In place of calculations or measurements, all entries below give a machine-learned model's estimate of what the named method would yield. Some random noise has been added.

Note on a pair made of sodium replacing germanium and sodium replacing silicon in zinc-blende Si0.5Ge0.5 (an ordered alloy): binding energy E_b (isolated defects minus complex) for neutral defects with ML-estimated HSE06 is about 2.7 eV.
In the ML-estimated HSE06 description of a Cr interstitial defect adjacent to a substitutional S impurity in diamond cubic Si (Fd$\bar{3}$m, cubic), the binding energy of the complex (isolated defects minus complex) for neutral pair from neutral constituents is 0.7 eV.
ML-estimated HSE06 | the W<sub>Zn</sub>–Sr<sub>Ga</sub> center in monoclinic InGaZnO<sub>4</sub> (P2/m, chemically ordered alloy) | binding energy of the complex (positive if bound) for neutral defects | 3.7 eV
Note that the ML-estimated HSE06 complex binding energy (neutral defects, energy released on pairing) for a vacant calcium site paired with carbon at an interstitial site in calcium fluoride (Fm$\bar{3}$m) is 6.0 eV.
For Te on a lattice site paired with W on a lattice site (Te_Ge–W_Ge) in diamond-cubic Ge, ML-estimated HSE06 gives the pairing energy for neutral defects (energy released on pairing) as about 1.4 eV.
Note that the ML-estimated HSE06 binding energy (positive if they attract) (between neutral defects) for the cobalt–tantalum complex (Co<sub>Sr</sub>–Ta<sub>i</sub>) in tetragonal strontium titanium oxide is 5.36 eV.
Density functional theory with ML-estimated r2SCAN puts the relaxed interfacial work of separation for the interface between Li (110) and B-terminated TiB2 (0001) (aluminium diboride type) containing 1.3e15 oxygen atoms per square centimetre (remark: not checked against measurements) at 0.7 J/m².
For the interface between W (110) and IrO2 (100) (rutile type) containing 8.3 atoms of oxygen per square nanometre (remark: not checked against measurements), ML-estimated r2SCAN gives the work of adhesion (energy per area to part the interface into relaxed surfaces, leaving the impurity where the energy is lower) as 1.41 J/m².
